Estimates for ideal, clean interfaces

According to surrogate r²SCAN+rVV10, TiAl(101)/α-silicon nitride-type Si₃N₄(101̄0) (remark: this method failed its lab check) has an interfacial cleavage energy of 2.98 J m-2.

According to surrogate r²SCAN+rVV10, the hexagonal NbSe₂(0001)/hexagonal MoP(101̄1) interface has a work of separation (WoS) of 1.72 J m-2.

According to surrogate r²SCAN+rVV10, the trigonal SiTe₂(101̄0)/B32 LiGa(111) interface has a work of separation (WoS) of 1.39 J m-2.

According to surrogate r²SCAN+rVV10, Ce(001)/MoB₂(011̄2) (remark: this method has passed no lab check, and failed one on pairs that react) has an interfacial cleavage energy of 3.51 J m-2.

According to surrogate r²SCAN+rVV10, the trigonal Li₂CeP₂(0001)/rhombohedral Bi₂Te₂S(0001) interface has a work of separation (WoS) of 0.41 J m-2.

According to surrogate r²SCAN+rVV10, the body-centered cubic W(110)/orthorhombic Sr₂Si(100) interface (remark: this method failed a lab check: work of separation) has a work of separation (WoS) of 1.21 J m-2.

According to surrogate r²SCAN+rVV10, Fm-3m LaSe(100) on Im-3m V(111) has a work of separation (WoS) of 2 J m-2.

At the surrogate r²SCAN+rVV10 level, the orthorhombic V₂MoO₈(010)/hexagonal CdS(101̄0) interface shows a work of separation (WoS) of 0.76 J m-2.

According to surrogate r²SCAN+rVV10, the B1 LiH(100)/cubic ZnSe₂(100) interface has a work of separation (WoS) of 0.38 J m-2.

According to surrogate r²SCAN+rVV10, the WC-type ZrTe(112̄0)/bcc Cr(100) interface has a work of separation (WoS) of 1.59 J m-2.

At the surrogate r²SCAN+rVV10 level, the trigonal Se(101̄0)/monoclinic ZrS₃(001) interface shows a work of separation (WoS) of 0.24 J m-2.

According to surrogate r²SCAN+rVV10, V(110) on KTaO3(110) (cubic perovskite structure) (remark: this method failed a lab check: a work of adhesion's change between two substrates) has an interfacial cleavage energy of 2.29 J m-2.

At the surrogate r²SCAN+rVV10 level, the tetragonal Ta₂Ni(110)/tetragonal TaO₂(101) interface shows a work of separation (WoS) of 3.67 J m-2.

At the surrogate r²SCAN+rVV10 level, the orthorhombic Pd₇Se₄(010)/monoclinic NbTe₂(101̄) interface shows a work of separation (WoS) of 0.87 J m-2.

At the surrogate r²SCAN+rVV10 level, the trigonal CaMg₂N₂(0001)/cuprite Cu₂O(111) interface shows a work of separation (WoS) of 1.59 J m-2.

According to surrogate r²SCAN+rVV10, P63/mmc Ti2GaN(0001) on I-4 ZnGa2Se4(100) (remark: this method failed a lab check: work of separation) has a work of separation (WoS) of 2.29 J m-2.